Estimated by a model fitted to DFT

When cubic V3Sb(110) deposited on distorted antiperovskite Ca3AsN(100) is calculated with surrogate r²SCAN+rVV10 (remark: this method failed a lab check: work of separation), the work of separation is 2.74 J/m2.

When tetragonal Y2BiO2(001) deposited on orthorhombic Bi2TeO5(100) is calculated with surrogate r²SCAN+rVV10 (remark: this method failed a lab check: work of separation), the work of separation is 2.58 J/m2.

When orthorhombic TiSi(001) deposited on cubic LuPd(110) is calculated with surrogate r²SCAN+rVV10, the work of separation is 2.5 J/m2.

We ran surrogate r²SCAN+rVV10 on cubic ScSe(100) deposited on orthorhombic As2O5(100) (remark: this method failed a lab check: work of separation) and found that its work of separation is 2.98 J/m2.

When body-centered cubic Li(111) deposited on foordite SnNb2O6(001) is calculated with surrogate r²SCAN+rVV10 (remark: this method failed a lab check: work of separation), the work of separation is 1.79 J/m2.

When P21/m PbTi3O7(001) on F-43m ZnS(111)A is calculated with surrogate r²SCAN+rVV10, the work of separation is 0.87 J/m2.

When hexagonal Ho(10-11) deposited on orthorhombic NaAlF4(010) is calculated with surrogate r²SCAN+rVV10 (remark: this method failed a lab check: work of separation), the work of separation is 0.52 J/m2.

We ran surrogate r²SCAN+rVV10 on L12 PaIr3(110) deposited on cubic Co2MnGa(110) and found that its work of separation is 4.87 J/m2.

We ran surrogate r²SCAN+rVV10 on tetragonal Sr2TiO4(110) deposited on trigonal SrZn2P2(10-11) and found that its work of separation is 0.65 J/m2.

When cubic GaAs(110) deposited on rhombohedral B(11-20) is calculated with surrogate r²SCAN+rVV10, the work of separation is 1.51 J/m2.

We ran surrogate r²SCAN+rVV10 on ε-GaSe(0001) deposited on rhombohedral NaLuS2(0001) and found that its work of separation is 0.25 J/m2.

When ferroelectric orthorhombic HfO2(100) deposited on triclinic Ca2V2O7(101) is calculated with surrogate r²SCAN+rVV10, the work of separation is 1.17 J/m2.

When Pm-3m BaMoO3(100) on Fm-3m TiN(100) is calculated with surrogate r²SCAN+rVV10, the work of separation is 1.89 J/m2.

When Cu3Au-type NbIr3(100) deposited on hexagonal SrAgP(10-14) is calculated with surrogate r²SCAN+rVV10 (remark: this method failed a lab check: work of separation), the work of separation is 2.82 J/m2.

When cubic BaSnO3(100) deposited on tetragonal InPS4(100) is calculated with surrogate r²SCAN+rVV10, the work of separation is 0.31 J/m2.

We ran surrogate r²SCAN+rVV10 on cubic HfN(100) deposited on tetragonal BaHI(001) (remark: this method failed a lab check: work of separation) and found that its work of separation is 0.52 J/m2.

We ran surrogate r²SCAN+rVV10 on Fm-3m YSb(100) on P4/mmm BaNb4O6(001) and found that its work of separation is 1.37 J/m2.

We ran surrogate r²SCAN+rVV10 on I-4 InPS4(100) on C2/c CaAl4O7(100) and found that its work of separation is 0.43 J/m2.

We ran surrogate r²SCAN+rVV10 on P6/mmm LaCu2(0001) on Fddd TiSi2(111) and found that its work of separation is 2.87 J/m2.

We ran surrogate r²SCAN+rVV10 on tetragonal Ba2Nb5O9(001) deposited on rhombohedral Ni3S2(10-11) and found that its work of separation is 1.66 J/m2.

We ran surrogate r²SCAN+rVV10 on tetragonal TaAs(001) deposited on monoclinic NbAs2(20-1) and found that its work of separation is 3.38 J/m2.

When body-centered cubic Nb(110) deposited on Cu3Au-type VIr3(110) is calculated with surrogate r²SCAN+rVV10, the work of separation is 6.01 J/m2.

When P63/mmc Mg(0001) on Pm-3m SrMg(110) is calculated with surrogate r²SCAN+rVV10, the work of separation is 1.16 J/m2.

We ran surrogate r²SCAN+rVV10 on I41/amd Sn(110) on I-42m Cu2CdSnTe4(101) (remark: this method failed a lab check: work of separation) and found that its work of separation is 0.88 J/m2.

We ran surrogate r²SCAN+rVV10 on cubic InAs(110) deposited on wolframite-type InNbO4(110) and found that its work of separation is 0.68 J/m2.

When Fe(110) on CoSi2(110) (fluorite structure) is calculated with surrogate r²SCAN+rVV10 (remark: this method has passed no lab check, and failed one on pairs that react), the work of separation is 4.02 J/m2.

We ran surrogate r²SCAN+rVV10 on grossite CaAl4O7(110) deposited on orthorhombic BeSiN2(100) and found that its work of separation is 2.17 J/m2.

We ran surrogate r²SCAN+rVV10 on Pnma TlF3(101) on P41212 SiO2(100) and found that its work of separation is 2.28 J/m2.

When rhombohedral Ni3S2(10-11) deposited on tetragonal BaTe2(101) is calculated with surrogate r²SCAN+rVV10 (remark: this method failed a lab check: work of separation), the work of separation is 0.8 J/m2.

We ran surrogate r²SCAN+rVV10 on cubic Yb(111) deposited on β-DyH2(111) and found that its work of separation is 1.46 J/m2.

When Cu(001)/BN(110) (zinc blende structure) is calculated with surrogate r²SCAN+rVV10 (remark: this method failed its lab check), the work of separation is 1.39 J/m2.

When monoclinic TaSb2(001) deposited on monoclinic ScTaO4(110) is calculated with surrogate r²SCAN+rVV10 (remark: this method failed a lab check: work of separation), the work of separation is 1.76 J/m2.